{"formula": "Ca2CuO2F2", "sg": "I4/mmm", "xc": "ML-DFT-r2SCAN", "remark": "without LO-TO splitting", "highest Γ-point phonon frequency [cm^-1]": 571}
{"formula": "Sc3Cd6CoGe6O24", "sg": "Ia-3d", "xc": "ML-r²SCAN0", "clamped-ion dielectric permittivity ε(∞)": 3.67}
{"formula": "La₄Al₂₅ZnPt₁₀", "sg": "P1", "xc": "ML-DFT-r2SCAN", "Drude plasma frequency [eV]": 3.19}
{"formula": "CdP₂", "sg": "Cmc2₁", "case": "temperature: 300", "xc": "ML-r²SCAN+rVV10", "average lattice thermal conductivity κL at room temperature without isotope scattering (Boltzmann transport equation, r2SCAN) [W/(m K)]": 5.8}
{"formula": "ZrTe₂O₈ (100)", "sg": "C2/c", "xc": "ML-DFT-r2SCAN", "ionisation energy [eV]": 8.06}
{"formula": "MgSnAs₂ (101)", "sg": "I4̄2d", "case": "from the bulk band edges", "xc": "ML-DFT-HSE06", "ionisation energy [eV]": 4.91}
{"formula": "Ba₂Au₅Ga", "sg": "I4mm", "xc": "ML-DFT-r2SCAN", "G-modulus [GPa]": 15.3}
{"formula": "SiC(110) [F4̄3m]/BaSrTi₂O₆(100) [perovskite (110)] interface", "xc": "ML-r²SCAN+rVV10", "remark": "this method failed a lab check", "work per unit area to separate the interface into two free surfaces [J m-2]": 2.59}